ML estimates for real and hypothetical materials (not calculations):

Ca2 O4 Ti1 in Fd-3m was studied in ML-r2SCAN meta-GGA, where its hole eff. mass equals 2.54 mₑ.
Within ML-r2SCAN meta-GGA, the (110) face of Mo2 O1 W1 in Fm-3m is found to have a γ<sub>surf</sub> of 2.17 J/m^2.
Within ML-r2SCAN meta-GGA, Hf5Mn4In in P4/mmm is found to have an elastic shear modulus of 59 GPa.
ordered BeSe<sub>0.5</sub>Te<sub>0.5</sub> in P-4m2 was studied in ML-r2SCAN meta-GGA, where its ε<sub>∞</sub> (r2SCAN) equals 6.29.